Q: What does ML-DFT-r2SCAN give for Li2Co2Sn3Au [C2/m]?
A: The electronic density of states at the Fermi level N(EF) is 0.37 per eV per atom.

Task: estimate the ML-DFT-r2SCAN result for La2IrAu3Ge4 [P-4m2].
Answer: electronic density of states at the Fermi level N(EF) 0.49 per eV per atom

Task: estimate the ML-DFT-r2SCAN result for AuGe [Fm-3m].
Answer: electronic density of states at the Fermi level N(EF) 0.44 per eV per atom

Task: estimate the ML-DFT-r2SCAN result for CoNbPt6 [P4/mmm].
Answer: electronic density of states at the Fermi level N(EF) 0.58 per eV per atom

Q: What does ML-DFT-r2SCAN give for PdHf3Cr2 [P-62m]?
A: The electronic density of states at the Fermi level N(EF) is 0.70 per eV per atom.

Q: What does ML-DFT-r2SCAN give for Al2CrGa2Pt8Au3 [C2/m]?
A: The electronic density of states at the Fermi level N(EF) is 0.33 per eV per atom.

Task: estimate the ML-r2SCAN+rVV10 result for Zr2Ge2SiTe [Cmcm].
Answer: electronic density of states at the Fermi level N(EF) 0.22 per eV per atom

Q: What does ML-DFT-r2SCAN give for BaGa4Rh2 [P-4m2]?
A: The electronic density of states at the Fermi level N(EF) is 0.48 per eV per atom.

Task: estimate the ML-DFT-r2SCAN result for BaAg2InSn [P4/nmm].
Answer: electronic density of states at the Fermi level N(EF) 0.53 per eV per atom

Task: estimate the ML-DFT-r2SCAN result for SrO2Ag3 [P4/mmm].
Answer: electronic density of states at the Fermi level N(EF) 0.20 per eV per atom

Q: What does ML-DFT-r2SCAN give for Ba6AlSiNi3Pt3 [Pmmn]?
A: The electronic density of states at the Fermi level N(EF) is 0.52 per eV per atom.

Task: estimate the ML-DFT-r2SCAN result for Nb6TaMg5 [Immm].
Answer: electronic density of states at the Fermi level N(EF) 0.8 per eV per atom

Task: estimate the ML-DFT-r2SCAN result for Y6P2AsSe3 [C2/m].
Answer: electronic density of states at the Fermi level N(EF) 0.32 per eV per atom

Task: estimate the ML-DFT-r2SCAN result for ScHfNi2 [P4/mmm].
Answer: electronic density of states at the Fermi level N(EF) 0.8 per eV per atom

Task: estimate the ML-DFT-r2SCAN result for Ba6PtS [R-3].
Answer: electronic density of states at the Fermi level N(EF) 0.8 per eV per atom

Task: estimate the ML-DFT-r2SCAN result for Ca2Cu2Sn [P21].
Answer: electronic density of states at the Fermi level N(EF) 0.25 per eV per atom

Task: estimate the ML-DFT-r2SCAN result for WFe3Pt4 [R-3m].
Answer: electronic density of states at the Fermi level N(EF) 0.60 per eV per atom

Task: estimate the ML-DFT-r2SCAN result for Ba3La7Mg8Cu4Ir3 [P1].
Answer: electronic density of states at the Fermi level N(EF) 0.8 per eV per atom

Task: estimate the ML-DFT-r2SCAN result for La5Mg4Ge [P4/mmm].
Answer: electronic density of states at the Fermi level N(EF) 0.8 per eV per atom

Q: What does ML-DFT-r2SCAN give for Ho2CoIr8 [P4/mmm]?
A: The electronic density of states at the Fermi level N(EF) is 0.9 per eV per atom.

Task: estimate the ML-DFT-r2SCAN result for Ca4Cu6Ni3Sn4 [Pmmm].
Answer: electronic density of states at the Fermi level N(EF) 0.47 per eV per atom

Q: What does ML-DFT-r2SCAN give for Zr5Cu2Ir [I4/mcm]?
A: The electronic density of states at the Fermi level N(EF) is 1.1 per eV per atom.

Task: estimate the ML-DFT-r2SCAN result for TiRhSi3 [I4mm].
Answer: electronic density of states at the Fermi level N(EF) 0.35 per eV per atom

Task: estimate the ML-r2SCAN+rVV10 result for Mg2Sc2ZnSn6 [P4mm].
Answer: electronic density of states at the Fermi level N(EF) 0.45 per eV per atom